Predictions of a model fitted to DFT for known or invented materials (not simulated directly):

Calculations on BGdCa2O5 [I-4m2] with ML-r2SCAN+U yield a Young's modulus of 161 GPa.
Calculations on PdAu₂Th₂ [P4/mbm, No. 127] with ML-r2SCAN yield a Young's modulus of 81 GPa.
With ML-r2SCAN, we obtain for HfNb5C6 [P-3m1] a Young's modulus of 516 GPa.
With ML-r2SCAN, we obtain for Zn₃YbBa₂Si₄ [P4̄m2, No. 115] a Young's modulus of 101 GPa.
Calculations on YAgOS [Pcca] with ML-r2SCAN yield a Young's modulus of 84 GPa.
Calculations on Ag2PdRhSb2 [P3m1] with ML-r2SCAN+rVV10 yield a Young's modulus of 68 GPa.
With ML-r2SCAN, we obtain for CaBrF4 [I4/mcm] a Young's modulus of 63 GPa.
Calculations on TiMoNi6 [P-6m2] with ML-r2SCAN yield a Young's modulus of 260 GPa.
With ML-r2SCAN, we obtain for Ag₃Zn₇Al₂₁Sr₈S [P4₂/m, No. 84] a Young's modulus of 96 GPa.
Calculations on ZnPtBa₃ [P3m1, No. 156] with ML-r2SCAN+rVV10 yield a Young's modulus of 13.4 GPa.
With ML-r2SCAN, we obtain for MnSc₂B₂ [P4/mbm, No. 127] a Young's modulus of 249 GPa.
Calculations on GaNb₂Te₆ [P3̄m1, No. 164] with ML-r2SCAN+D4 yield a Young's modulus of 42.1 GPa.
With ML-r2SCAN, we obtain for Pb₅Au₃Cu₂Sc₅ [Imm2, No. 44] a Young's modulus of 105 GPa.
Calculations on Ag₉Fe₃Ga₁₂Y₄Ca₂ [P4̄m2, No. 115] with ML-r2SCAN yield a Young's modulus of 84 GPa.
Calculations on NdW2O6 [R-3m] with ML-PBEsol yield a Young's modulus of 173 GPa.
Calculations on RhCu [Imma] with ML-r2SCAN yield a Young's modulus of 222 GPa.
Calculations on ScTa2Ti5P2N [Cmcm] with ML-r2SCAN yield a Young's modulus of 259 GPa.
Calculations on SnZn₅La₂ [Cmcm, No. 63] with ML-r2SCAN yield a Young's modulus of 109 GPa.
Calculations on SnCr₄Te₄ [C2/m, No. 12] with ML-r2SCAN yield a Young's modulus of 56 GPa.
With ML-r2SCAN, we obtain for IrRuPb₂O₇ [Imma, No. 74] a Young's modulus of 221 GPa.
Calculations on ordered ZnSe₀.₇₅S₀.₂₅ [P4̄3m, No. 215] with ML-HSE06 yield a Young's modulus of 81 GPa.
With ML-r2SCAN, we obtain for Pt₆CrTa [P4/mmm, No. 123] a Young's modulus of 282 GPa.
Calculations on Zn₃CuLa₄ [Pmm2, No. 25] with ML-r2SCAN yield a Young's modulus of 33.5 GPa.
With ML-r2SCAN+rVV10, we obtain for Cs2AgP [Cmcm] a Young's modulus of 23.3 GPa.